ML-RPBE gives the (210) cubic Mn2P surface (#225) an adsorption energy of atomic hydrogen at the GGA-RPBE level of -0.2 eV.

an ML model of the study of adsorption in HSE06 (starting from r2SCAN's structures) gives the (10-12) surface of Ta2Co3Si (P63/mmc) a HSE06 adsorption energy of N of -1.9 eV.

ML-RPBE predicts that the (101) surface of MgCo4N2 (P42/mnm) has an energy of adsorption of CH3 (GGA-RPBE) of 0.5 eV.

ML-RPBE predicts that the (101) tetragonal CaFe4Sn6 surface (#121) has an adsorption energy of atomic nitrogen at the GGA-RPBE level of 0.0 eV.

an ML model of the study of adsorption in HSE06 (starting from r2SCAN's structures) gives the (103) tetragonal ScFe2Mn2 surface (#139) a HSE06 adsorption energy of CH3 of 0.0 eV.

an ML model of the study of adsorption in HSE06 (starting from r2SCAN's structures) predicts that the (110) cubic IrPt surface (#221) has a HSE06 adsorption energy of H of -0.7 eV.

ML-RPBE predicts that the (10-11) hexagonal Fe6Sn2Si surface (#189) has an adsorption energy of atomic carbon at the GGA-RPBE level of 2.2 eV.

an ML model of the study of adsorption in HSE06+D4 (starting from r2SCAN's structures) predicts that the (0001) hexagonal GdCo3GaB surface (#191) has an adsorption energy of hydrogen from HSE06 with the D4 dispersion correction of -1.0 eV.

an ML model of the study of adsorption in HSE06 (starting from r2SCAN's structures) predicts that the (112) tetragonal Hf3V3N surface (#129) has a HSE06 adsorption energy of H of -1.3 eV.

ML-RPBE gives the (110) surface of SrCa3Mg3 (Cmmm) an adsorption energy of atomic hydrogen at the GGA-RPBE level of -0.5 eV.

an ML model of the study of adsorption in HSE06+D4 (starting from r2SCAN's structures) gives the (120) orthorhombic Mg12Al2ZnSn surface (#38) a ΔE_ads(CO) at the HSE06-D4 level of -0.8 eV.

ML-DFT (r2SCAN) gives the (11-20) rhombohedral Ba8La24IrRu7 surface (#146) a r²SCAN adsorption energy of NH3 of -0.8 eV.

ML-DFT (r2SCAN) gives the (001) orthorhombic Cu13Ni3 surface (#38) a r2SCAN-calculated oxygen adsorption energy ΔE_O of 0.4 eV.

an ML model of the study of adsorption in HSE06 (starting from r2SCAN's structures) gives the (130) orthorhombic SrYCuS3 surface (#63) a HSE06 adsorption energy of CO of -0.5 eV.

ML-RPBE gives the (10-10) hexagonal NaLaSb surface (#194) an adsorption energy of atomic nitrogen at the GGA-RPBE level of -1.4 eV.

an ML model of the study of adsorption in HSE06+D4 (starting from r2SCAN's structures) predicts that the (130) orthorhombic ZrCu6In6 surface (#71) has an adsorption energy of hydrogen from HSE06 with the D4 dispersion correction of -0.7 eV.

ML-RPBE predicts that the (111) monoclinic In3SbTe2 surface (#12) has an adsorption energy of atomic chlorine at the GGA-RPBE level of -0.4 eV.

an ML model of the study of adsorption in HSE06 (starting from r2SCAN+rVV10's structures) gives the (101) monoclinic Pt8AlGe7 surface (#6) a HSE06 adsorption energy of H of -0.5 eV.

an ML model of the study of adsorption in HSE06 (starting from r2SCAN's structures) gives the (01-12) rhombohedral Y2BaMnO6 surface (#148) a HSE06 adsorption energy of CO of -0.8 eV.

an ML model of the study of adsorption in HSE06 (starting from r2SCAN's structures) predicts that the (100) surface of BiAsO4 (P2/c) has a HSE06 adsorption energy of H of 0.3 eV.

an ML model of the study of adsorption in HSE06 (starting from r2SCAN's structures) predicts that the (110) tetragonal Ta5Bi4 surface (#87) has a HSE06 adsorption energy of H of -0.2 eV.

an ML model of the study of adsorption in HSE06+D4 (starting from r2SCAN's structures) gives the (0001) trigonal Co9Ni2Si26 surface (#164) an adsorption energy of sulfur from HSE06 with the D4 dispersion correction of -0.4 eV.

ML-RPBE gives the (001) surface of RhGaB2 (Pmma) an adsorption energy of atomic hydrogen at the GGA-RPBE level of 0.0 eV.

ML-DFT (r2SCAN) gives the (0001) hexagonal La4V9B6W5C10 surface (#189) a r2SCAN-calculated nitrogen adsorption energy ΔE_N of -1.1 eV.